Estimated by a model fitted to DFT

Compound & Functional & Remark & Separation work [J/m^2] \\
\hline
film of C49 zirconium disilicide (001) on trigonal tin disulfide (0001) & estimated r²SCAN+rVV10 & this method failed a lab check: work of separation & 1.6 \\